monoclinic AgAlSeS [Cc], substitutional Be on the Al site (Be_Al), growth conditions giving the lowest defect formation energy by ML-r²SCAN with HSE06 band edges (remark: further charges may be stable) -> defect formation energy at mid-gap 0.28 eV
hexagonal GaFeO3 [P63/mmc], native O interstitial (O_i), growth conditions giving the lowest defect formation energy by ML-r²SCAN with HSE06 band edges (remark: further charges may be stable) -> defect formation energy at mid-gap 3.40 eV